Estimates, from a fitted model

For each compound: ML-estimated electron affinity [eV]; ML-estimated Debye characteristic temperature [kelvin]; ML-estimated highest phonon frequency [THz]; ML-estimated formation enthalpy [eV/atom]
Fe3O7, 5.80 473 24.1 -1.13
CH$_{6}$NSiBr$_{3}$, 2.39 181 89.6 -0.55
DyTaI$_{3}$Br$_{5}$, 4.37 111 7.99 -1.23
InH$_{5}$CI$_{3}$N$_{2}$, 3.64 142 88.8 -0.35
Na8Al2O7, 0.64 494 21.3 -2.23
H5Cu2C3I2N4O, 3.64 204 101 -0.11
ordered Ga$_{0.875}$Al$_{0.125}$Sb, 4.18 273 9.50 -0.23
Cu$_{2}$NiGeSe$_{4}$ (#144), 4.81 251 8.21 -0.31
cadmium oxide (Cd$_{2}$O), 4.19 205 10.3 -0.73